Estimates, from a fitted model

Typical ML-estimated bandgap of Bi1.5Sc0.5Te1.7S1.3: 0.02 electron volts
The ML-estimated volume per atom characteristic of Tm2Se3O9 is 15.6 Å³.